A fitted model's guesses (not simulated directly).

amorphous Al56Ir31Hf13 oxide was studied in ML-r2SCAN with HSE06's shift (remark: a learned potential made the glass; this method failed a lab check), where its estimated E_Tauc equals 4.22 eV. Within ML-r2SCAN with HSE06's shift, amorphous La₂O₃-HfO₂-TiO₂-Al₂O₃ (32.3 mol% TiO₂, 21.3 mol% La₂O₃ and 7.7 mol% Al₂O₃, balance HfO₂) (remark: a learned potential made the glass; this method failed a lab check) is found to have an estimated E_Tauc of 4.58 eV.